Machine-learning estimates, not calculations

wurtzite GaN, complex of Ta on the Ga sublattice and the As_N substitutional defect at nearest-neighbour separation / surrogate HSE06 / binding energy in the neutral charge state 0.45 eV
h-BN (space group P63/mmc), Al_B-Ti_B complex / ML-HSE06 / binding energy (positive if they attract) (Al_B(-1) + Ti_B(-1) → Al_B–Ti_B(-2)) 0.57 eV
zinc-blende InP, interstitial Cu atom as a nearest neighbour of an interstitial P atom / ML-predicted HSE06 / fixed-charge binding energy (q = 0) 0.85 eV
molybdenite (MoS2) (space group P63/mmc), Be substituting for Mo paired with W at a Mo site / estimated HSE06 / binding energy (positive if they attract) (Be_Mo(-2) + W_Mo(0) → Be_Mo–W_Mo(-2)) -0.1 eV
bixbyite In2O3, K on In's site next to Si on In's site / estimated HSE06 / fixed-charge binding energy (q = +2) 1.04 eV
4H-SiC, Ga_Si-Ni_Si complex / ML-estimated HSE06 / binding energy of the -1 complex 0.04 eV
zinc-blende SiGe, nearest-neighbour pair of an empty Si lattice site and K at a site normally held by Si, an ordered alloy / estimated HSE06 / binding energy in the neutral charge state 1.98 eV
silicon, first-neighbour pair formed by one Fe atom in an interstitial position and C at an interstitial site / ML-predicted HSE06 / neutral binding energy 1.5 eV
quartz-type GeO2, La-on-Ge substitution in the first coordination shell of interstitial Ni / estimated HSE06 / binding energy for La_Ge(0) + Ni_i(+2) → La_Ge–Ni_i(+2) 1.11 eV
monoclinic HfO2, Ag at a Hf site next to S on the O site / surrogate HSE06 / binding energy for E_F pinned at the host's own trapped hole's level 2.48 eV
C (space group Fd-3m), extra, interstitial Na atom beside an As_C substitution / surrogate HSE06 / fixed-charge binding energy (q = 0) 1.62 eV
monoclinic ZrO2, nearest-neighbour pair of the Zn_Zr substitutional defect and a single Ti atom replacing Zr / ML-predicted HSE06 / E_B (neutral) 0.35 eV
wurtzite ZnO, complex of Ca occupying one Zn site and the Cd-on-Zn substitution at nearest-neighbour separation / ML-predicted HSE06 / binding energy (positive if they attract) (Ca_Zn(0) + Cd_Zn(+1) → Ca_Zn–Cd_Zn(+1)) 0.05 eV
germanium, Sb atom occupying a Ge site beside substitutional Ag on the Ge sublattice / surrogate HSE06 / binding energy (attraction positive) for Ag_Ge(-1) + Sb_Ge(+1) → Ag_Ge–Sb_Ge(0) 0.59 eV
zinc-blende CdTe, Cl interstitial with the K interstitial as its nearest neighbour / ML-predicted HSE06 / binding energy for Cl_i(+1) + K_i(+1) → Cl_i–K_i(+2) -0.07 eV
β-Ga2O3, K_Ga-O_i complex / ML-predicted HSE06 / binding energy (Fermi level at the host's own trapped hole's level) 0.72 eV